crystal  symmetry  theory  remark  result
LuYSbAs  R3m, no. 160  ML-r²SCAN+rVV10  -  shear modulus 48.9 GPa
amorphous Zr51Al45Ba4 oxide  -  ML-r²SCAN with HSE06's shift  a learned potential made the glass; this method failed a lab check  predicted Tauc gap 5.35 eV
CrMnPd4  Cm, no. 8  ML-r2SCAN meta-GGA  -  plasma energy ħω_p 3.07 eV
amorphous Fe54Zr33Y13 oxynitride with 47% N  -  ML-r2SCAN meta-GGA  a learned potential made the glass  static relative permittivity εr 22.2